# A fitted model's guesses for materials that may not exist

amorphous Ga56Na31Co13 oxide by ML-r2SCAN+rVV10 (remark: a learned potential made the glass) -> dens. 4.3 g/cm^3